Surrogate-model predictions

compound; symmetry; case; method; remark; transition level above valence band (0/-1) [eV]
beta-Si₃N₄; P6₃/m; Nb–C complex (Nb_Si–Cᵢ); ML-estimated HSE; shallow levels aren't counted; 2.92